compound	space group	system	functional	remark	result
Cu$_4$ZnS$_4$	I$\bar{4}$2m	-	ML-r2SCAN	-	phonon-limited resistivity at 300 K 25.1 μΩ cm
monolayer Sb2Te3 on TiSe2	-	-	ML-r2SCAN+rVV10	-	unrelaxed work of separation 0.27 J/m²
In$_{0.9375}$Al$_{0.0625}$As$_{0.1875}$P$_{0.8125}$/Hg$_x$Mg$_{1-x}$S (x = 0.0625) heterojunction on a (001) GaAs substrate	-	-	ML-HSE06 + spin-orbit coupling	this method failed a lab check	hole barrier from the first layer into the second 2.00 eV
a-Ti$_{0.52}$Zn$_{0.48}$O$_{1.52}$	-	-	ML-r2SCAN+rVV10	a learned potential made the glass	density 4.67 g/cm³
AgCu$_2$PS$_4$ (010)/Te (10$\bar{1}$0)	-	-	ML-r2SCAN+rVV10	this method failed a lab check	work of separation 0.30 J/m²
CsPd$_2$Sb	P4/nmm	-	ML-r2SCAN, quasi-harmonic to first order	-	mean linear thermal expansion at 300 K by r2SCAN 22.3 10⁻⁶/K
CaCu$_2$O$_4$	I4$_1$/a	substitutional As impurity at the O site (As$_\text{O}$)	ML-r2SCAN with HSE06 band edges	further charges may be stable	transition level above valence band (0/-1) 1.96 eV
F-43m ScNiBi(110) on Fm-3m PbS(100)	-	-	ML-r2SCAN+rVV10	this method failed a lab check	work of separation 1.19 J/m²
CuGaGeP$_3$	P4/nmm	-	ML-r2SCAN	-	phonon-limited resistivity at 300 K 26.3 μΩ cm
GaAs$_{1-x}$Sb$_x$ (x = 0.375)/ZnSe heterojunction on a (001) GaAs substrate	-	-	ML-HSE06 + spin-orbit coupling	this method failed a lab check	electron barrier from the first layer into the second -0.01 eV
Nb$_2$BCl$_2$	R3	(01$\bar{1}$2) face	ML-r2SCAN+D4	-	work function 4.47 eV
amorphous SiO2/HfO2 with an oxide layer of 75% W and 25% Be	-	-	ML-r2SCAN	a learned potential made the glass; this method failed a lab check; the HfO2 is largely crystalline	threshold shift -0.082 V